monoclinic Bi<sub>3</sub>TiZr<sub>2</sub>O<sub>12</sub> (P2<sub>1</sub>) by ML-DFT-HSE06 → electronic permittivity 5.50
LiZnInS3 (R3m) by ML-DFT-r2SCAN → electronic permittivity 5.43
trigonal SrMgC<sub>2</sub>O<sub>6</sub> (P321) by ML-DFT-r2SCAN → electronic permittivity 2.61
rhombohedral TlLaLiNaO<sub>4</sub> (R-3m) by ML-DFT-r2SCAN → electronic permittivity 4.29
AgZn2AlO4 (I-42m) by ML-DFT-HSE06 → electronic permittivity 3.71
hexagonal Sr<sub>5</sub>(PO<sub>4</sub>)<sub>3</sub>Cl (pentastrontium chloride tris(phosphate)) (P6<sub>3</sub>) by ML-DFT-r2SCAN → electronic permittivity by r2SCAN 2.78
TlScO3 (Cmm2) by ML-DFT-HSE06 → electronic permittivity 4.89
triclinic In<sub>4</sub>RaCs<sub>2</sub>S<sub>12</sub> (P-1) by ML-DFT-r2SCAN → electronic permittivity by r2SCAN 4.60